Output of a DFT surrogate for possibly hypothetical materials.

With ML-r²SCAN, we obtain for YPd$_4$P$_2$ (yttrium palladium phosphide) (P4$_2$/mnm, #136) a Poisson coefficient of 0.37.
Calculations on La$_3$Pd$_2$Co$_2$Si$_4$ (lanthanum palladium cobalt silicide) (Immm, #71) with ML-r²SCAN yield a Poisson coefficient of 0.30.
Calculations on Co2Ni5Ga (I4/mmm) with ML-r²SCAN yield a Poisson coefficient of 0.31.
With ML-r²SCAN, we obtain for BaAl$_{12}$Zn$_3$Pb$_4$ intermetallic (P4/nbm, #125) a Poisson coefficient of 0.35.
With ML-r²SCAN, we obtain for Ag3Fe7Co2 (R-3m) a Poisson coefficient of 0.33.
With ML-r²SCAN, we obtain for LaPdRhBi$_2$ intermetallic (C2/m, #12) a Poisson coefficient of 0.38.
With ML-r2SCAN+rVV10, we obtain for K$_3$NaTbDy$_2$Cl$_{13}$ (P$\bar{1}$, #2) a Poisson coefficient of 0.30.
With ML-r²SCAN, we obtain for Hf$_2$ThSi$_3$ (hafnium thorium silicide) (P$\bar{6}$2m, #189) a Poisson coefficient of 0.27.